Estimates for ideal, clean interfaces

With surrogate r²SCAN+rVV10, we obtain for the interface between Ni (111) and rock salt-structured LiCl (001) (remark: this method failed a lab check: a work of adhesion's change between two substrates) a separation work of 0.5 J/m^2.
Calculations on a NbSb$_{2}$ (20$\bar{1}$)/Dy$_{2}$O$_{3}$ (110) junction with surrogate r²SCAN+rVV10 (remark: this method failed a lab check: work of separation) yield an ideal work of separation (W$_{sep}$) of 0.71 J/m^2.
Calculations on a TiC (100)/Hf$_{3}$Ge$_{2}$ (110) junction with surrogate r²SCAN+rVV10 yield an ideal work of separation (W$_{sep}$) of 3.03 J/m^2.
With surrogate r²SCAN+rVV10, we obtain for a GaSb (110)/LaInO$_{3}$ (001) junction an ideal work of separation (W$_{sep}$) of 1.3 J/m^2.
With surrogate r²SCAN+rVV10, we obtain for Pm-3n Cr3Si(111) on P6/mmm TiB2(0001) an ideal work of separation (W$_{sep}$) of 5.98 J/m^2.
Calculations on P4/mmm MnGa(001) on Pm-3m VIr3(110) with surrogate r²SCAN+rVV10 yield an ideal work of separation (W$_{sep}$) of 5.36 J/m^2.
Calculations on a Bi$_{3}$Se$_{4}$ (0001)/Ca$_{2}$AsI (0001) junction with surrogate r²SCAN+rVV10 (remark: this method failed a lab check: work of separation) yield an ideal work of separation (W$_{sep}$) of 0.17 J/m^2.
Calculations on a ZrGe (001)/SrTl (110) junction with surrogate r²SCAN+rVV10 yield an ideal work of separation (W$_{sep}$) of 1.44 J/m^2.
Calculations on the interface between Li (110) and rock salt-structured CaO (001) with surrogate r²SCAN+rVV10 (remark: this method failed a lab check: a work of adhesion's change between two substrates) yield a separation work of 0.72 J/m^2.
Calculations on P4/nmm InBi(001) on I-4 ZnAl2Se4(001) with surrogate r²SCAN+rVV10 (remark: this method failed a lab check: work of separation) yield an ideal work of separation (W$_{sep}$) of 0.43 J/m^2.
Calculations on a Tc (0001)/Ti$_{2}$InN (0001) junction with surrogate r²SCAN+rVV10 yield an ideal work of separation (W$_{sep}$) of 5.33 J/m^2.
Calculations on a LaCu$_{2}$ (0001)/BP (111)A junction with surrogate r²SCAN+rVV10 (remark: this method failed a lab check: work of separation) yield an ideal work of separation (W$_{sep}$) of 2.3 J/m^2.
Calculations on a HoAs (100)/Rb$_{2}$O (111) junction with surrogate r²SCAN+rVV10 (remark: this method failed a lab check: work of separation) yield an ideal work of separation (W$_{sep}$) of 0.38 J/m^2.
With surrogate r²SCAN+rVV10, we obtain for the interface between Ce (111) and orthorhombic perovskite-structured LaInO$_{3}$ (010) (remark: this method failed a lab check: a work of adhesion's change between two substrates) a separation work of 3.84 J/m^2.
With surrogate r²SCAN+rVV10, we obtain for an YMg (111)/PbTe (100) junction (remark: this method failed a lab check: work of separation) an ideal work of separation (W$_{sep}$) of 1.88 J/m^2.
With surrogate r²SCAN+rVV10, we obtain for a NbIr$_{3}$ (111)/TiSe$_{2}$ (0001) junction an ideal work of separation (W$_{sep}$) of 1.61 J/m^2.
With surrogate r²SCAN+rVV10, we obtain for a ScNi$_{2}$ (110)/Mo$_{5}$Si$_{3}$ (110) junction an ideal work of separation (W$_{sep}$) of 4.52 J/m^2.
With surrogate r²SCAN+rVV10, we obtain for Pnma LaScO3(001) on I-42d CuAlS2(101) an ideal work of separation (W$_{sep}$) of 1.79 J/m^2.
Calculations on a HfSi$_{2}$ (021)/LiRhO$_{2}$ (10$\bar{1}$4) junction with surrogate r²SCAN+rVV10 (remark: this method failed a lab check: work of separation) yield an ideal work of separation (W$_{sep}$) of 2.26 J/m^2.
With surrogate r²SCAN+rVV10, we obtain for a MnPt (101)/Hf (0001) junction an ideal work of separation (W$_{sep}$) of 4.28 J/m^2.
With surrogate r²SCAN+rVV10, we obtain for a Ti$_{3}$Se$_{4}$ (10$\bar{1}$0)/Bi$_{4}$Si$_{3}$O$_{12}$ (100) junction (remark: this method failed a lab check: work of separation) an ideal work of separation (W$_{sep}$) of 1.6 J/m^2.
Calculations on the interface between Ti (0001) and TiAl-ended antiperovskite-structured Ti$_{3}$AlN (001) with surrogate r²SCAN+rVV10 (remark: this method has passed no lab check, and failed one on pairs that react) yield a separation work of 3.59 J/m^2.
Calculations on a Cu (110)/InP (110) junction with surrogate r²SCAN+rVV10 (remark: this method failed a lab check: work of separation) yield an ideal work of separation (W$_{sep}$) of 1.77 J/m^2.
With surrogate r²SCAN+rVV10, we obtain for a ThRh$_{3}$ (111)/HfH$_{2}$ (101) junction an ideal work of separation (W$_{sep}$) of 3.1 J/m^2.